Estimates from a network trained on simulations (not simulated directly):

When EuMo2SbO9 in C2/c is calculated with ML-r2SCAN shifted to the HSE06 gap, the birefringence at long wavelengths is 0.056. When Cs3RbTc2O8 in C2/m is calculated with ML-r2SCAN shifted to the HSE06 gap, the birefringence at long wavelengths is 0.068. We ran ML-r2SCAN+U shifted to the HSE06 gap on monoclinic Li2Ni2PtO6 in #12 and found that its birefringence at long wavelengths is 0.51. We ran ML-r2SCAN+rVV10 shifted to the HSE06 gap on trigonal Ag6BrCl5 in #156 and found that its birefringence at long wavelengths is 0.0189. We ran ML-r2SCAN shifted to the HSE06 gap on orthorhombic Ag2TaVO6 in #18 and found that its birefringence at long wavelengths is 0.057. We ran ML-r2SCAN shifted to the HSE06 gap on tetragonal K5Zn3AgP4 in #128 and found that its birefringence at long wavelengths is 0.258. When monoclinic Ca12Mg3ZnCo4O24 in #6 is calculated with ML-r2SCAN+U shifted to the HSE06 gap, the birefringence at long wavelengths is 0.146. When orthorhombic Li3AlP2 in #20 is calculated with ML-r2SCAN+rVV10 shifted to the HSE06 gap, the birefringence at long wavelengths is 0.047. When Ac2Gd2MgHg3O10 in C2/c is calculated with ML-r2SCAN shifted to the HSE06 gap, the birefringence at long wavelengths is 0.128. When triclinic HgAu7TcSb7F48 in #1 is calculated with ML-r2SCAN+rVV10 shifted to the HSE06 gap, the birefringence at long wavelengths is 0.102. We ran ML-r2SCAN+rVV10 shifted to the HSE06 gap on C8H8DyGeO9 in P-1 and found that its birefringence at long wavelengths is 0.190. We ran ML-r2SCAN shifted to the HSE06 gap on hexagonal Ca6GaN5 in #193 and found that its birefringence at long wavelengths is 0.141.